Crystal & Method & Remark & Result \\
\hline
interface of LaGa$_x$Sc$_{1-x}$O$_3$ (x = 0.25) with Ba$_x$Pb$_{1-x}$TiO$_3$ (x = 0.5), pseudomorphic on BiScO$_3$(001) & an ML model of a dielectric-dependent hybrid with spin–orbit coupling & this method failed a lab check & valence band offset (LaGa$_{0.25}$Sc$_{0.75}$O$_3$ relative to Ba$_{0.5}$Pb$_{0.5}$TiO$_3$) -0.80 eV \\
interface of β-(Al$_x$Ga$_{1-x}$)$_2$O$_3$ (x = 0.75) with β-(Al$_x$In$_{1-x}$)$_2$O$_3$ (x = 0.75), pseudomorphic on β-Al$_{0.25}$Ga$_{1.75}$O$_3$(−201) & an ML model of a dielectric-dependent hybrid with spin–orbit coupling & this method failed a lab check & valence band offset (β-Al$_{1.5}$Ga$_{0.5}$O$_3$ relative to β-Al$_{1.5}$In$_{0.5}$O$_3$) -0.34 eV \\